# Estimates from a network trained on simulations for possibly hypothetical materials (not calculations)

ML-r2SCAN run on monoclinic Ag4HgSi2S7 (space group Cc) finished: hole eff. mass = 1.74 m₀
ML-r2SCAN+U run on monoclinic Mg2CoGeMo2O8 (space group P21/c) finished: hole eff. mass = 5.8 m₀
ML-r2SCAN run on orthorhombic ordered Rb0.5Li0.5NO3 (space group P212121) finished: hole eff. mass = 26.6 m₀
ML-r2SCAN+rVV10 run on C6H7NbO2 (space group P-1) finished: hole eff. mass = 7.8 m₀